Surrogate-model predictions

R-3m KErS2(10-14) on P63/mmc SrAgP(0001)
functional: ML-r²SCAN+rVV10
work of separation: 0.9 J/m²